Task: estimate the ML-r2SCAN result for the (10-11) surface of Nb2SnC [R-3m].
Answer: work function φ 3.95 eV

Task: estimate the ML-HSE06 result for Sc3Ga3Si3Ag7Pt3 [P-1].
Answer: predicted E_g 0.00 eV

Q: What does ML-TASK give for ordered Mg0.5Zn0.5S [No. 21]?
A: The predicted E_g is 4.58 eV.

Q: What does ML-r2SCAN+rVV10 give for Mg2CdZn2Te5 [C2]?
A: The incompressibility is 44.0 GPa.

Q: What does ML-r2SCAN+U give for AgZn2AuO4 [No. 123]?
A: The plasma frequency is 1.86 eV.

Q: What does ML-r2SCAN give for the (110) surface of Pd4B [C2/c]?
A: The γ_surf is 1.59 J m-2.

Q: What does ML-r2SCAN+rVV10 with HSE06 band edges give for the Mg self-interstitial in SrMg2Sb2 [No. 164] (remark: further charges may be stable)?
A: The (+1/0) donor level above the valence band is 1.34 eV.

Task: estimate the ML-r2SCAN+rVV10 result for Ti2Nb6Zn6RhSe21 [P21/m].
Answer: incompressibility 64 GPa

Task: estimate the ML-r2SCAN with HSE06's shift result for glassy MgLaBON (44.8 at.% Mg, 6.1 at.% La, 4.4 at.% B, 13 at.% O and 31.7 at.% N) (remark: a learned potential made the glass; this method failed a lab check).
Answer: predicted Tauc-plot optical bandgap 2.74 eV

Q: What does ML-r2SCAN give for Ba3Zr12Sb2O32 [P63]?
A: The predicted E_g is 4.14 eV.

Task: estimate the ML-r2SCAN result for a Sc4GeO8(001) slab [No. 12] (from the bulk band edges).
Answer: IP 6.97 eV

Q: What does ML-r2SCAN+rVV10 with HSE06 band edges give for a RuAl(110) coating on corundum-structured Ga2O3(11−20)?
A: The n-type Schottky barrier is 0.64 eV.

Task: estimate the ML-r2SCAN+rVV10 with HSE06 band edges result for a vacant Se site in AgAl3As2Se2 [No. 115] (remark: further charges may be stable).
Answer: (0/-1) acceptor level above the valence band 1.17 eV

Q: What does ML-r2SCAN give for Ti2Mn5AlB2 [No. 127]?
A: The shear modulus is 101 GPa.

Task: estimate the ML-r2SCAN+U result for ScAl2MoO6 [No. 15] (temp. 300 K).
Answer: isotopically pure κ_ph 19.1 W/(m·K)

Q: What does ML-r2SCAN give for glassy TiSiON (18.7 at.% Ti, 18.7 at.% Si, 37.5 at.% O and 25 at.% N) (remark: a learned potential made the glass)?
A: The formation energy is -2.14 eV per atom.

Task: estimate the ML-HSEsol result for AgBiS2 [P3121] (remark: without LO-TO splitting).
Answer: top zone-centre optical mode 301 cm^-1

Task: estimate the ML-r2SCAN result for La2NbCo4BN2 [R-3m].
Answer: shear modulus 71 GPa

Q: What does ML-HSE06, on the structure from r2SCAN give for Rb2ZnO2 [No. 72]?
A: The high-frequency dielectric constant (HSE06) is 2.99.

Q: What does ML-r2SCAN+rVV10 give for a Li(110) coating on WO3(010) (remark: this method failed a lab check)?
A: The interfacial work of separation is 2.79 J m-2.

Q: What does ML-r2SCAN with HSE06 band edges give for Li in an interstitial position in double perovskite Sr2MgMoO6 [No. 87] (remark: further charges may be stable)?
A: The (+1/0) donor level above the valence band is 3.08 eV.

Task: estimate the ML-HSE06+SOC result for the junction between Al0.875In0.125As and Ga0.5Al0.5As grown on InP(001) (remark: this method failed a lab check).
Answer: valence band offset (In0.125Al0.875As relative to Al0.5Ga0.5As) -0.25 eV

Task: estimate the ML-vdW-DF3-opt2 result for Nb4VS8 [No. 194].
Answer: ΔH_f -1.28 eV per atom

Q: What does ML-HSE06+SOC give for Zn0.5Cd0.5S/GaAs0.875P0.125 on Ge(001) (remark: this method failed a lab check)?
A: The conduction band offset (GaAs0.875P0.125 relative to Zn0.5Cd0.5S) is 0.28 eV.

Q: What does ML-r2SCAN with HSE06 band edges give for substitutional Cl on the O site in Sc2O3 [No. 12] (in the growth environment that most promotes this defect) (remark: further charges may be stable)?
A: The formation energy with the Fermi level at midgap is 0.20 eV.

Task: estimate the ML-r2SCAN+rVV10 result for I4/mmm Ba2ZrS4(001) on P63/mmc BaAgP(0001) (remark: this method failed a lab check).
Answer: interfacial work of separation 0.56 J m-2

Task: estimate the ML model of a learned potential result for glassy Ge-Te-Se-As (28 at.% Te, 22 at.% Se and 17 at.% As, balance Ge).
Answer: specific mass 4.87 g/cm3

Task: estimate the ML-r2SCAN result for melt-quenched amorphous Co-Ta-Ni (14 at.% Ta and 14 at.% Ni, balance Co) (remark: a learned potential made the glass).
Answer: formation energy 0.06 eV per atom

Task: estimate the ML-r2SCAN with HSE06 band edges result for a vacant P site in ordered In0.75Al0.25P [No. 215] (in the growth environment that most promotes this defect) (remark: further charges may be stable).
Answer: formation energy with the Fermi level at midgap 2.25 eV

Q: What does ML-r2SCAN with HSE06 band edges give for Zr on O's site in CdCa(CO3)2 [P321] (in the growth that favours it most) (remark: further charges may be stable)?
A: The formation energy with the Fermi level at midgap is 5.55 eV.

Q: What does ML-r2SCAN give for Nb10Ga6C [No. 162] (remark: without LO-TO splitting)?
A: The top zone-centre optical mode is 523 cm^-1.

Q: What does ML-r2SCAN+rVV10 give for a W(110) [Im-3m]/cubic Ca4Al6O13(100) stack (remark: this method failed a lab check)?
A: The interfacial work of separation is 1.10 J m-2.